Crystal, Symmetry, Functional, Remark, Result
Ag(111) on a TaSi2(0001) (C40 structure) substrate, -, ML-r2SCAN+rVV10, this method failed a lab check, work of separation 2.35 J/m²
LuN(100) (Fm-3m) on 6H SiC(0001)B, -, ML-r2SCAN+rVV10 with HSE06 band edges, -, valence offset (film less substrate) 0.39 eV
(101)-oriented intermetallic MgCuAl surface, "Imma, No. 74", ML-r2SCAN meta-GGA, -, work function 3.72 eV
strontium gallate, "P6_3, No. 173", ML-r2SCAN meta-GGA, -, mean lattice thermal conductivity with one isotope of each element at 300 K by the Boltzmann equation in r2SCAN 1.13 W/(m K)